Estimated by a model fitted to DFT

Y2C3(100) (I-43d)/BaMoO4(001) (I41/a)
functional: ML-predicted r2SCAN+rVV10
remark: this method failed a lab check: work of separation
work of separation: 1.5 J/m²

P-31c Ti3O(0001) on P4/mbm Nb3B2(110)
functional: ML-predicted r2SCAN+rVV10
work of separation: 5.8 J/m²

P63/mmc Hf(10-11) on Fm-3m CdF2(111)
functional: ML-predicted r2SCAN+rVV10
remark: this method failed a lab check: work of separation
work of separation: 2.9 J/m²

R-3c AlF3(01-12) on I4/mmm OsAl2(001)
functional: ML-predicted r2SCAN+rVV10
work of separation: 0.7 J/m²

ZrGeTe4(010) (Cmc21)/LaGaO3(001) (Pnma)
functional: ML-predicted r2SCAN+rVV10
work of separation: 0.3 J/m²

Fm-3m TiC(100) on Pm-3m VRh3(100)
functional: ML-predicted r2SCAN+rVV10
work of separation: 4 J/m²

La(001) on top of monazite-structured LaPO4(001)
functional: ML-predicted r2SCAN+rVV10
remark: this method failed a lab check: a work of adhesion's change between two substrates
work of separation: 1 J/m²

F-43m AlAs(110) on Pnma SnSe(100)
functional: ML-predicted r2SCAN+rVV10
work of separation: 0.3 J/m²